Estimated by a model fitted to DFT

ML-estimated r2SCAN+rVV10 run on RbTmS₂(10-11) (R-3m) on BaAgSb(10-12) (P6₃/mmc) finished: work of separation (WoS) = 0.66 J/m²
ML-estimated r2SCAN+rVV10 run on Lu(0001) (P6₃/mmc) on CaZnF₄(101) (I4₁/a) (remark: this method failed a lab check: work of separation) finished: work of separation (WoS) = 3.23 J/m²
ML-estimated r2SCAN+rVV10 run on Sr₃P₂O₈(01-12) (R-3m) on IrF₃(01-12) (R-3c) finished: work of separation (WoS) = 1.53 J/m²
ML-estimated r2SCAN+rVV10 run on PtSi(011) (Pnma) on Ca₃SiO(110) (Pnma) (remark: this method failed a lab check: work of separation) finished: work of separation (WoS) = 2.07 J/m²
ML-estimated r2SCAN+rVV10 run on HgIn(01-12) (R-3m) on Ag(111) (Fm-3m) finished: work of separation (WoS) = 1.59 J/m²
ML-estimated r2SCAN+rVV10 run on Pb(111) (Fm-3m) on WP₂(010) (Cmc2₁) finished: work of separation (WoS) = 1.09 J/m²
ML-estimated r2SCAN+rVV10 run on Ta(110) on KMgF₃(110) (cubic perovskite structure) (remark: this method failed a lab check: a work of adhesion's change between two substrates) finished: interfacial cleavage energy = 0.79 J/m²
ML-estimated r2SCAN+rVV10 run on P63/mmc Ru(10-10) on P63/mmc VP(10-10) finished: work of separation (WoS) = 4.36 J/m²
ML-estimated r2SCAN+rVV10 run on Na₃As(10-10) (P6₃/mmc) on GeTe(11-20) (R3m) finished: work of separation (WoS) = 0.55 J/m²
ML-estimated r2SCAN+rVV10 run on Nb₅Ge₃(211) (I4/mcm) on PbS(111) (Fm-3m) (remark: this method failed a lab check: work of separation) finished: work of separation (WoS) = 1.41 J/m²
ML-estimated r2SCAN+rVV10 run on ZnS(10-10) (P6₃mc) on HfS₂(0001) (P-3m1) finished: work of separation (WoS) = 0.28 J/m²
ML-estimated r2SCAN+rVV10 run on Fddd Sc2Te3(001) on I-42d SiO2(001) finished: work of separation (WoS) = 1.1 J/m²
ML-estimated r2SCAN+rVV10 run on YPd₃(111) (Pm-3m) on SrCO₃(001) (Pnma) (remark: this method failed a lab check: work of separation) finished: work of separation (WoS) = 1.17 J/m²
ML-estimated r2SCAN+rVV10 run on Al(001) on TiO₂(100) (rutile structure) (remark: this method failed a lab check: a work of adhesion's change between two substrates) finished: interfacial cleavage energy = 1.19 J/m²
ML-estimated r2SCAN+rVV10 run on Mn₂Au(103) (I4/mmm) on Pt(111) (Fm-3m) finished: work of separation (WoS) = 4.11 J/m²
ML-estimated r2SCAN+rVV10 run on F-43m InP(100) on P4/nmm CaHI(001) finished: work of separation (WoS) = 0.3 J/m²